{"formula": "(110)-oriented orthorhombic Cs₂MgAgAs surface", "sg": "No. 63", "xc": "ML-RPBE", "E_ads(Cl) from RPBE [eV]": -1.85}
{"formula": "Sr2YSbO6", "sg": "P21/c", "case": "Pd on Sr's site", "xc": "ML-DD-RSH-CAM", "remark": "further charges may be stable", "charge-state transition level (-/0) referenced to the VBM [eV]": 5.09}